Rough figures, taken from calculations and perturbed at random

4H-SiC, O_C-N_i pair
functional: approximate HSE06
remark: O_C–N_i(+1) can rearrange into a lower defect; O_C–N_i can rearrange into a lower defect; N_i can rearrange into a lower defect
binding energy evaluated at the valence band's top: 0.13 eV